Note: every value here is a machine-learned estimate of the named method's result; none was calculated or measured. Some random noise has been added.

This section concerns the tantalum-yttrium pair (Taᵢ–Y_Si) in Si (silicon), whose complex binding energy (energy cost of separating the pair) for neutral defects in ML-predicted HSE is 2.3 eV.
In this work, the binding energy of the added interstitial for a dopant-vacancy complex of composition Sn2V in diamond-cubic Ge with interstitial Zn attached (remark: all defects neutral) at the ML-predicted HSE level is about 3.4 eV.
The entry for a vacancy decorated with one Sb and three Mg on adjacent substitutional sites in Si records the ML-predicted HSE total binding energy (fully separated minus clustered, neutral charge states throughout) as 6.63 eV.
For the binding energy (positive if they attract) (between neutral defects) of a Ni_Ge-Au_i pair in diamond-cubic germanium, ML-predicted HSE yields 1.2 eV.
